Estimated by a model fitted to DFT

beta-Si3N4 in P63/m, O on N's site next to Zr on Si's site | ML-estimated HSE06 | E_b for neutral defects (energy cost of separating the pair): 1.13 eV
zinc-blende indium phosphide in F-43m, Nb–Se defect pair (Nb_In–Se_P) | ML-HSE06 | E_b for Nb_In^+ + Se_P^+ ⇌ (Nb_In-Se_P)^2+ (energy cost of separating the pair): -0.27 eV
HfO2 in Pca21, La on Hf's site next to a vacancy of Hf | surrogate HSE06 | E_b for neutral defects (energy cost of separating the pair): 1.28 eV
wurtzite gallium nitride in P6_3mc, Be–H defect pair (Be_Ga–H_i) | surrogate HSE06 | E_b for neutral defects (energy cost of separating the pair): 4.43 eV
2H-aluminum nitride, Mn–Si defect pair (Mn_Al–Si_Al) | ML-predicted HSE06 | E_b for Mn_Al^0 + Si_Al^+ ⇌ (Mn_Al-Si_Al)^+ (energy cost of separating the pair): 0.13 eV
2H-molybdenum disulfide in P6_3/mmc, La–Nb defect pair (La_Mo–Nb_Mo) | ML-HSE06 | E_b for neutral defects (energy cost of separating the pair): 0.56 eV
sapphire (alumina), Ag–vacancy defect pair (Ag_Al–v_O) | ML-predicted HSE06 | E_b for neutral defects (energy cost of separating the pair): 7.14 eV
argutite (germanium dioxide), Te–vacancy defect pair (Te_O–v_Ge) | ML-predicted HSE06 | E_b for Te_O^2+ + v_Ge^0 ⇌ (Te_O-v_Ge)^2+ (energy cost of separating the pair): 6.92 eV
monoclinic zirconia, In–Cl defect pair (In_Zr–Cl_i) | estimated HSE06 | E_b for In_Zr^- + Cl_i^- ⇌ (In_Zr-Cl_i)^2- (energy cost of separating the pair): 0.2 eV
zincite (zinc oxide), Fe–Ti defect pair (Fe_Zn–Ti_Zn) | ML-HSE06 | E_b for E_F at the VBM (energy cost of separating the pair): -0.9 eV
cubic yttrium oxide, La–N defect pair (La_Y–N_O) | estimated HSE06 | E_b for E_F at midgap (energy cost of separating the pair): 0.09 eV
β-Ga2O3 in C2/m, Al on Ga's site next to C on Ga's site | ML-estimated HSE06 | E_b for E_F at the CBM (energy cost of separating the pair): 0.05 eV
MgO (magnesium oxide) in Fm-3m, C–Ni defect pair (C_Mg–Ni_Mg) | ML-predicted HSE06 | E_b for neutral defects (energy cost of separating the pair): 1.15 eV
α-quartz silica, Cu–Cu defect pair (Cu_i–Cu_i) | ML-estimated HSE06 | E_b for E_F at the VBM (energy cost of separating the pair): -2.76 eV
cubic indium oxide, Cl–Cu defect pair (Cl_i–Cu_i) | estimated HSE06 | E_b for E_F at the CBM (energy cost of separating the pair): 0.05 eV
rutile tin dioxide in P4_2/mnm, Mg–Si defect pair (Mg_Sn–Si_O) | ML-predicted HSE06 | E_b for Mg_Sn^2- + Si_O^4+ ⇌ (Mg_Sn-Si_O)^2+ (energy cost of separating the pair): 4.66 eV
HfZrO4 in Pc, Y on Hf's site next to interstitial Zr, an ordered alloy | surrogate HSE06 | E_b for Y_Hf^- + Zr_i^+ ⇌ (Y_Hf-Zr_i)^0 (energy cost of separating the pair): 0.41 eV
zinc-blende ZnS in F-43m, P on S's site next to Sb on Zn's site | ML-HSE06 | E_b for P_S^- + Sb_Zn^0 ⇌ (P_S-Sb_Zn)^- (energy cost of separating the pair): 0.47 eV
InGaZnO4 (IGZO) in P2/m, Re–vacancy defect pair (Re_Ga–v_Ga), modeled as an ordered alloy | surrogate HSE06 | E_b for Re_Ga^3+ + v_Ga^0 ⇌ (Re_Ga-v_Ga)^3+ (energy cost of separating the pair): 1.6 eV
hexagonal La2O3 in P-3m1, N on O's site next to interstitial F | ML-HSE06 | E_b for neutral defects (energy cost of separating the pair): 1.71 eV
CuAu-I ordered In0.5Ga0.5As in P-4m2, Hf–Zn defect pair (Hf_In–Zn_In), modeled as an ordered alloy | estimated HSE06 | E_b for E_F at the VBM (energy cost of separating the pair): 0.26 eV
zinc-blende silicon carbide, Sc–H defect pair (Sc_Si–H_i) | ML-predicted HSE06 | E_b for E_F at the CBM (energy cost of separating the pair): 0.77 eV
rutile titanium dioxide in P4_2/mnm, N–H defect pair (N_O–H_i) | surrogate HSE06 | E_b for N_O^7+ + H_i^+ ⇌ (N_O-H_i)^8+ (energy cost of separating the pair): -0.02 eV
bromellite (beryllium oxide), Ge–N defect pair (Ge_Be–N_O) | estimated HSE06 | E_b for Ge_Be^2+ + N_O^- ⇌ (Ge_Be-N_O)^+ (energy cost of separating the pair): 3.1 eV